MgHg2S3 [Cmc21], interstitial Hg / ML-HSE06 (remark: further charges may be stable) / trap level E_t − E_v (+/0): 1.69 eV
Li7TaO6 [R3, #146], substitutional Mg on the Li site / ML-HSE06 (remark: further charges may be stable) / trap level E_t − E_v (+/0): 5.06 eV
RbKBa4O5 [P21, #4], substitutional H on the O site / ML-r2SCAN with HSE06 band edges (remark: further charges may be stable) / trap level E_t − E_v (+/0): 2.96 eV
CaGe7As10 [P1, #1], H in an interstitial position / ML-DD-RSH-CAM (remark: further charges may be stable) / trap level E_t − E_v (+/0): 0.84 eV
CdGa16Fe7O32 [P21/c], Tb on Fe's site / ML-HSE06 (remark: further charges may be stable; 4f levels left out) / trap level E_t − E_v (+/0): 2.01 eV
ordered Mg0.5Zn0.5O [R-3m, #166], substitutional P on the O site / ML-r2SCAN with HSE06 band edges (remark: further charges may be stable) / trap level E_t − E_v (+/0): 2.08 eV
ordered W0.875Mo0.125Se2 [P-6m2, #187], substitutional F on the Se site / ML-r2SCAN+rVV10 with HSE06 band edges (remark: further charges may be stable) / trap level E_t − E_v (+/0): 0.59 eV
Rh2O3(II)-type Ga2O3, Pd in an interstitial position / ML-r2SCAN with HSE06 band edges (remark: further charges may be stable) / trap level E_t − E_v (+/0): 3.43 eV
In3AsP2 [Cc, #9], substitutional N on the P site / ML-r2SCAN+rVV10 with HSE06 band edges (remark: further charges may be stable) / trap level E_t − E_v (+/0): 0.01 eV
MgCd3O4 [P-43m], F on O's site / ML-r2SCAN with HSE06 band edges (remark: further charges may be stable) / trap level E_t − E_v (+/0): 1.78 eV
Ba2Ca(BO3)2 [C2/m, #12], substitutional P on the O site / ML-DD-RSH-CAM (remark: further charges may be stable) / trap level E_t − E_v (+/0): 3.62 eV
Rb2Mg2TeO6 [C2/m, #12], substitutional Co on the Rb site / ML-HSE06 (remark: further charges may be stable) / trap level E_t − E_v (+/0): 2.52 eV
ZrTePbSeO8 [C2], O vacancy / ML-r2SCAN with HSE06 band edges (remark: further charges may be stable) / trap level E_t − E_v (+/0): 1.66 eV
CaAg16Cd7Si8S32 [Cm], S vacancy / ML-HSE06 (remark: further charges may be stable) / trap level E_t − E_v (+/0): 0.76 eV
CdAs2O6 [C2/m, #12], antisite As on the Cd sublattice / ML-HSE06 (remark: further charges may be stable) / trap level E_t − E_v (+/0): 3.73 eV
Nb2WO8 [P1], Nb vacancy / ML-r2SCAN with HSE06 band edges (remark: further charges may be stable) / trap level E_t − E_v (+/0): 1.25 eV